Surrogate-model predictions

orthorhombic perovskite BaTiO3(010)/β-ZrMo2O8(001) stack by estimated r2SCAN+rVV10 -> interface separation energy 1.1 J/m²
Pm-3n V3Sb(100) on P4/mmm K2PtCl4(001) by estimated r2SCAN+rVV10 (remark: this method failed a lab check: work of separation) -> interface separation energy 0.7 J/m²
tetragonal Ni3P(101)/cubic LaSn3(110) stack by estimated r2SCAN+rVV10 -> interface separation energy 2.2 J/m²
Ga(010) on HfC(001) (rock salt structure) by estimated r2SCAN+rVV10 (remark: this method has passed no lab check, and failed one on pairs that react) -> work of interfacial separation per unit area 2 J/m²
trigonal PtSe2(0001)/cubic Cs2PbCl6(111) stack by estimated r2SCAN+rVV10 (remark: this method failed a lab check: work of separation) -> interface separation energy 0.3 J/m²
P-3m1 Er2O2Se(0001) on P63/mmc WSe2(0001) by estimated r2SCAN+rVV10 -> interface separation energy 0.4 J/m²
P-31c Ti6O(0001) on P-3m1 TiSe2(0001) by estimated r2SCAN+rVV10 -> interface separation energy 2.7 J/m²
cubic Nb3Ge(100)/cubic Ta3Al2C(100) stack by estimated r2SCAN+rVV10 -> interface separation energy 4.7 J/m²
face-centered cubic Au(100)/orthorhombic SrSnO3(010) stack by estimated r2SCAN+rVV10 (remark: this method failed a lab check: work of separation) -> interface separation energy 1.2 J/m²
tetragonal Mo3B2(201)/cubic Laves phase PrMg2(110) stack by estimated r2SCAN+rVV10 -> interface separation energy 3.3 J/m²
P3121 BaZnO2(01-12) on I-42d MgSiAs2(101) by estimated r2SCAN+rVV10 -> interface separation energy 1.5 J/m²
hexagonal ScTe(10-10)/hexagonal close-packed Os(10-10) stack by estimated r2SCAN+rVV10 -> interface separation energy 2.1 J/m²